Formula	Method	Remark	Mass density [g/cm³]
non-crystalline Ge10P8Te55Se27 (at.%)	ML-r²SCAN+rVV10	a learned potential made the glass	5.02
amorphous As46Si24S30	ML-r²SCAN+rVV10	a learned potential made the glass	3.18
non-crystalline SiO2–Lu2O3–ZrO2 (59.5 mol% SiO2, 26.6 mol% Lu2O3, 13.9 mol% ZrO2)	ML-r²SCAN+rVV10	a learned potential made the glass	5.54
amorphous Ca43Si33Al24 oxide	ML-r²SCAN+rVV10	a learned potential made the glass	2.82